Na6MgV2Zn3Ge4Te16 (I-4) | ML-DFT-r2SCAN | bulk modulus 25.9 GPa
ZnCu6O8 (Fm-3m), (110) surface plane | ML-DFT-r2SCAN | *CO adsorption energy ΔE from r2SCAN -0.95 eV
Li4AuF7 (P2_12_12_1) | ML-DFT-r2SCAN (remark: without LO-TO splitting) | maximum zone-center phonon frequency (no LO-TO splitting) 625 cm-1
ordered GaSb0.5P0.5 (I4_1/a) | ML-DFT-r2SCAN | high-frequency dielectric constant ε_∞ (r2SCAN) 12.6